These calculated values have been blurred a little, so none is exact

According to approximate HSE06, the As_Ga substitutional defect next to N on the As sublattice in zinc-blende GaAs (remark: at or just beyond a band edge in HSE06) has a +1/0 level relative to the VBM of -0.51 eV.